{"compound": "amorphous Hf73Cu27 oxide", "method": "ML-r²SCAN+rVV10", "remark": "a learned potential made the glass", "density [g/cm³]": 8.91}
{"compound": "amorphous Mg62Zr20Si18 oxide", "method": "ML-r²SCAN+rVV10", "remark": "a learned potential made the glass", "density [g/cm³]": 3.56}
{"compound": "a-Co59B32Si9", "method": "ML-r²SCAN", "remark": "a learned potential made the glass", "density [g/cm³]": 7.51}
{"compound": "amorphous Ge22Sb46Se32", "method": "ML-r²SCAN+rVV10", "remark": "a learned potential made the glass", "density [g/cm³]": 5.46}
{"compound": "amorphous Co90B10 oxide", "method": "ML-r²SCAN+rVV10", "remark": "a learned potential made the glass", "density [g/cm³]": 5.28}
{"compound": "a-Al0.64Zr0.19La0.17OxNy (N/(N+O) = 0.41)", "method": "ML-r²SCAN+rVV10", "remark": "a learned potential made the glass", "density [g/cm³]": 4.36}
{"compound": "amorphous In70Ti12Ga11W7 oxide", "method": "ML-r²SCAN+rVV10", "remark": "a learned potential made the glass", "density [g/cm³]": 6.48}
{"compound": "a-Se36Ge27P25S12", "method": "ML-r²SCAN+rVV10", "remark": "a learned potential made the glass", "density [g/cm³]": 3.77}
{"compound": "a-ZrO2-Al2O3-Y2O3-HfO2 (16.9 mol% Al2O3, 4.8 mol% HfO2 and 3.6 mol% Y2O3, balance ZrO2)", "method": "ML-r²SCAN+rVV10", "remark": "a learned potential made the glass", "density [g/cm³]": 5.15}
{"compound": "a-Al0.52Hf0.24Ba0.18Lu0.06OxNy (N/(N+O) = 0.43)", "method": "ML-r²SCAN+rVV10", "remark": "a learned potential made the glass", "density [g/cm³]": 5.73}
{"compound": "a-Si0.46Al0.42La0.12OxNy (N/(N+O) = 0.5)", "method": "ML-r²SCAN+rVV10", "remark": "a learned potential made the glass", "density [g/cm³]": 3.55}
{"compound": "amorphous Ga52W25Si23 oxide", "method": "ML-r²SCAN+rVV10", "remark": "a learned potential made the glass", "density [g/cm³]": 4.49}
{"compound": "a-In54Ge37Si9", "method": "ML-r²SCAN+rVV10", "remark": "a learned potential made the glass", "density [g/cm³]": 6.22}
{"compound": "amorphous Bi67Cr33 oxide", "method": "ML-r²SCAN+rVV10", "remark": "a learned potential made the glass", "density [g/cm³]": 7.39}
{"compound": "a-SiO2-B2O3-HfO2 (16 mol% HfO2 and 14.3 mol% B2O3, balance SiO2)", "method": "ML-r²SCAN+rVV10", "remark": "a learned potential made the glass", "density [g/cm³]": 2.99}
{"compound": "amorphous Nb43Al37La20 oxide", "method": "ML-r²SCAN+rVV10", "remark": "a learned potential made the glass", "density [g/cm³]": 4.65}
{"compound": "a-TeO2-ZnO-SnO2 (22 mol% ZnO and 21 mol% SnO2, balance TeO2)", "method": "ML-r²SCAN+rVV10", "remark": "a learned potential made the glass", "density [g/cm³]": 5.70}
{"compound": "a-B0.85Ba0.1Y0.05OxNy (N/(N+O) = 0.81)", "method": "ML-r²SCAN+rVV10", "remark": "a learned potential made the glass", "density [g/cm³]": 3.05}
{"compound": "amorphous Li2O/B2O3-doped MgO (12.9 mol% Li2O and 9.8 mol% B2O3)", "method": "ML-r²SCAN+rVV10", "remark": "a learned potential made the glass", "density [g/cm³]": 2.71}
{"compound": "amorphous Ti83Nb10Mg7 oxide", "method": "ML-r²SCAN+rVV10", "remark": "a learned potential made the glass", "density [g/cm³]": 4.00}
{"compound": "amorphous As11Ge2S70Te17", "method": "ML-r²SCAN+rVV10", "remark": "a learned potential made the glass", "density [g/cm³]": 3.16}
{"compound": "a-Si0.74Al0.21Hf0.05OxNy (N/(N+O) = 0.65)", "method": "ML-r²SCAN+rVV10", "remark": "a learned potential made the glass", "density [g/cm³]": 3.33}
{"compound": "amorphous SiO2-doped ZnO (19 mol% SiO2)", "method": "ML-r²SCAN+rVV10", "remark": "a learned potential made the glass", "density [g/cm³]": 4.79}
{"compound": "amorphous Co46S32Hf11B11", "method": "ML-r²SCAN", "remark": "a learned potential made the glass", "density [g/cm³]": 7.58}